Estimates only: a machine-learned model predicted what each named method would give, and no value below is a calculation or measurement. Some random noise has been added.

Based on ML-predicted HSE06, the complex binding energy (sum of the two neutral formation energies minus that of the neutral pair) for the nearest-neighbour configuration of Sb at a site normally held by N and As occupying one Ga site in wurtzite GaN is estimated at 0.6 eV.
In the ML-predicted HSE06 description of SnO (P4/nmm) with Bi occupying one O site sitting right next to the Ag-on-Sn substitution, the neutral-pair binding energy (positive when the pair is more stable than its separate neutral parts) is 1.6 eV.
The short answer is that the ML-predicted HSE06 neutral complex binding energy for the 1NN complex of one C atom in an interstitial position with substitutional As on the C site in 4H-SiC is about 1.8 eV.
Within the ML-predicted HSE06 approximation, the pairing energy (isolated neutral defects minus neutral pair, positive if bound) for the nearest-neighbour pair of Br on the As sublattice and one Ti atom in place of a host Ga atom in GaAs (F-43m) takes the value 0.7 eV.
When Mg at a site normally held by B directly beside the Pd interstitial in bulk hexagonal BN is treated with ML-predicted HSE06, the neutral-state binding energy is 4.92 eV.
Result for the Sc_i defect in the first coordination shell of a single Cr interstitial in rutile TiO2, ML-predicted HSE06 level, association energy (energy released on pairing, with all species neutral): -0.4 eV.
ML-predicted HSE06 | the Si_Mo substitutional defect and Cu occupying one Te site in adjacent positions in the monolayer MoTe2 lattice | binding energy (drop in energy from two distant neutral defects to one neutral pair) | 1.89 eV
